Task: estimate the ML-r2SCAN result for AsBe2SbZr2 [Pmm2, no. 25].
Answer: width of hyperbolic range 0.00 eV

Q: What does ML-r2SCAN give for Al6Hf3In2Ir [I4/mmm, no. 139]?
A: The width of hyperbolic range is 0.00 eV.

Task: estimate the ML-r2SCAN+rVV10 result for La6Sb2Se3Te [C2/m, no. 12].
Answer: width of hyperbolic range 0.00 eV

Task: estimate the ML-r2SCAN result for HfPt9Sn2 [P4/mmm, no. 123].
Answer: width of hyperbolic range 0.00 eV

Q: What does ML-r2SCAN give for CuGaPd4 [C2/m, no. 12]?
A: The width of hyperbolic range is 0.00 eV.

Task: estimate the ML-r2SCAN result for Y2CuH2 [I4/mmm].
Answer: width of hyperbolic range 0.00 eV

Task: estimate the ML-r2SCAN result for ordered HfIn0.5Al0.5 [P4/mmm, no. 123].
Answer: width of hyperbolic range 0.00 eV

Task: estimate the ML-r2SCAN result for C3HfSn3Ti3Zr2 [P63/mmc, no. 194].
Answer: width of hyperbolic range 0.00 eV

Task: estimate the ML-r2SCAN result for Al6AuCa [Amm2, no. 38].
Answer: width of hyperbolic range 0.00 eV

Q: What does ML-r2SCAN give for AlNi15Si4 [P4/mmm, no. 123]?
A: The width of hyperbolic range is 0.00 eV.

Task: estimate the ML-r2SCAN result for CuGa15Sr4 [P4/mmm, no. 123].
Answer: width of hyperbolic range 0.00 eV

Q: What does ML-r2SCAN give for CdS5Sc6 [C2/m, no. 12]?
A: The width of hyperbolic range is 0.00 eV.